* Co$_{61}$Mg$_{22}$Ti$_{17}$ metallic glass: ML-r²SCAN (remark: a learned potential made the glass) density ρ 6.1 g/cc
* amorphous 71.2In$_{2}$O$_{3}$-19.8SnO$_{2}$-9Nb$_{2}$O$_{5}$ (mol%): ML-r²SCAN+rVV10 (remark: a learned potential made the glass) density ρ 6.6 g/cc
* a-Hf$_{0.63}$Al$_{0.27}$Zr$_{0.1}$O$_{0.339}$N$_{1.017}$: ML-r²SCAN+rVV10 (remark: a learned potential made the glass) density ρ 8.2 g/cc
* amorphous Fe78B14Al8: ML-r²SCAN (remark: a learned potential made the glass) density ρ 7.0 g/cc
* amorphous Al64La36 oxide: ML-r²SCAN+rVV10 (remark: a learned potential made the glass) density ρ 4.5 g/cc
* Ni$_{76}$Al$_{24}$ metallic glass: ML-r²SCAN (remark: a learned potential made the glass) density ρ 7.5 g/cc
* a-Zr$_{27}$Sb$_{18}$Se$_{55}$: ML-r²SCAN+rVV10 (remark: a learned potential made the glass) density ρ 5.4 g/cc
* a-Sn$_{23}$P$_{17}$Se$_{24}$S$_{36}$: ML-r²SCAN+rVV10 (remark: a learned potential made the glass) density ρ 3.9 g/cc
* a-Hf$_{0.71}$La$_{0.29}$O$_{1.129}$N$_{0.484}$: ML-r²SCAN+rVV10 (remark: a learned potential made the glass) density ρ 8.6 g/cc
* amorphous Zr35Hf34Al18Si13 oxide: ML-r²SCAN+rVV10 (remark: a learned potential made the glass) density ρ 6.1 g/cc
* a-In$_{9}$Sn$_{4}$Se$_{61}$Te$_{26}$: ML-r²SCAN+rVV10 (remark: a learned potential made the glass) density ρ 5.1 g/cc
* amorphous Si73P17Ba10 oxide: ML-r²SCAN+rVV10 (remark: a learned potential made the glass) density ρ 2.6 g/cc